{"formula": "(21-30)-oriented LuTi5 surface", "sg": "P-62m", "xc": "ML-r2SCAN", "work function φ [eV]": 3.35}